Machine-learning estimates for possibly hypothetical materials (not simulated directly)

When amorphous Si73Sr27 oxide is calculated with ML-r2SCAN (remark: a learned potential made the glass), the formation energy per atom is -3.03 eV atom⁻¹.

We ran ML-r2SCAN on La5YAg6 (Cmmm) and found that its estimated band gap Eg is 0.00 eV.